Machine-learning estimates, not calculations

- zinc-blende GaAs, single W atom replacing Ga in the first coordination shell of one Ga atom in place of a host As atom: surrogate HSE06 binding energy, neutral complex from neutral partners 2.37 eV
- 4H-SiC, Mg on Si's site next to S on C's site: ML-HSE06 pair binding energy for a Fermi level at the valence band's top 0.86 eV
- monoclinic HfO2, P occupying one O site paired with the N interstitial at nearest-neighbour distance: surrogate HSE06 binding energy (attraction positive) for P_O(-1) + N_i(-1) → P_O–N_i(-2) 0.26 eV
- germanium, B_Ge-Na_i complex: ML-HSE06 binding energy (positive if they attract) (B_Ge(-1) + Na_i(+1) → B_Ge–Na_i(0)) 0.26 eV
- InGaZnO4 (P2/m), complex of K in place of one Ga atom and interstitial Co, an ordered alloy: surrogate HSE06 stabilization energy of the pair in K_Ga(-1) + Co_i(+2) → K_Ga–Co_i(+1) 1.94 eV
- bulk 2H-MoS2, La_Mo substitutional defect and the As-on-Mo substitution side by side: ML-HSE06 fixed-charge binding energy (q = 0) 1.06 eV
- zinc-blende BN, iron replacing a boron atom paired with a nitrogen interstitial: estimated HSE06 binding energy evaluated at the conduction band's bottom 0.76 eV
- bixbyite In2O3 (Ia-3), S_O-V_In pair: ML-predicted HSE06 neutral binding energy 3.33 eV